Predictions of a model fitted to DFT for real and hypothetical materials (not simulated directly)

* LaRb2Sb2S7 (P21/c): ML-r2SCAN+rVV10 CBM effective mass 1.0 m0
* copper calcium chloride Cu2CaCl6 (R-3): ML-r2SCAN+U+rVV10 CBM effective mass 9 m0
* calcium mercury zinc oxide CaHgZn2O4 (I-42m): ML-r2SCAN CBM effective mass 0.23 m0
* rubidium lithium zinc telluride RbLiZnTe2 (I-4m2): ML-r2SCAN+rVV10 CBM effective mass 0.23 m0
* francium titanium selenide FrTiSe2 (C2/c): ML-r2SCAN+rVV10 CBM effective mass 2.3 m0
* Li2CoI4 (I-42m): ML-r2SCAN+U+rVV10 CBM effective mass 20 m0
* cesium lutetium manganese selenide CsLuMnSe3 (Cmcm): ML-r2SCAN+rVV10 CBM effective mass 2.3 m0
* manganese cobalt ruthenium fluoride MnCo10Ru7F54 (P23): ML-r2SCAN+U CBM effective mass 29 m0
* CsOsCl6 (R-3m): ML-r2SCAN+rVV10 CBM effective mass 8 m0
* LiCu11P4O16 (C2): ML-r2SCAN CBM effective mass 1.3 m0
* K3LaBi2Te6 (C2/m): ML-r2SCAN+rVV10 CBM effective mass 0.5 m0
* LiNbIrIn (F-43m): ML-r2SCAN CBM effective mass 0.4 m0
* CsHIF7 (P-1): ML-r2SCAN CBM effective mass 7 m0
* TaSbO5 (C2/c): ML-r2SCAN CBM effective mass 0.7 m0
* SrRbBr2Cl (Cmcm): ML-r2SCAN+rVV10 CBM effective mass 0.4 m0
* TlZr2Hf2HCl18 (P2): ML-r2SCAN+rVV10 CBM effective mass 8 m0
* K5TeSe2 (I4/m): ML-r2SCAN+rVV10 CBM effective mass 0.4 m0
* VNbO4F2 (P21/c): ML-r2SCAN CBM effective mass 1.5 m0
* rubidium scandium oxide RbScO2 (P63/mmc): ML-r2SCAN CBM effective mass 0.7 m0
* cesium chloride Cs3Cl7 (Pna21): ML-r2SCAN+rVV10 CBM effective mass 12 m0
* cesium tantalum zinc oxide Cs3TaZn3O7 (Cm): ML-r2SCAN+rVV10 CBM effective mass 0.4 m0
* Cs2Rb3InBr6 (C2/m): ML-r2SCAN+rVV10 CBM effective mass 0.8 m0
* GaLiOSe (P21/m): ML-r2SCAN CBM effective mass 0.3 m0
* H32C33SN4O5 (P-1): ML-r2SCAN+rVV10 CBM effective mass 12 m0
* sodium calcium uranium chloride NaCaUCl6 (I-4m2): ML-r2SCAN+U+rVV10 CBM effective mass 6 m0
* palladium fluoride Pd2F5 (P-1): ML-r2SCAN CBM effective mass 2.6 m0
* lanthanum scandium niobium oxide La7Sc5Nb4O28 (Pm): ML-r2SCAN CBM effective mass 3 m0
* silver actinium osmium oxide AgAcOsO6 (P312): ML-r2SCAN CBM effective mass 1.1 m0
* CaLaMgSbO6 (Pc): ML-r2SCAN CBM effective mass 0.6 m0
* BiGaAlAsS6 (C2/c), carriers: both: ML-HSE06 with spin-orbit coupling where it matters, over all directions CBM effective mass 0.6 m0
* barium actinium oxide BaAc2O4 (I-42d): ML-r2SCAN CBM effective mass 0.6 m0
* ZrK2I4H2 (P21): ML-r2SCAN+rVV10 CBM effective mass 2.0 m0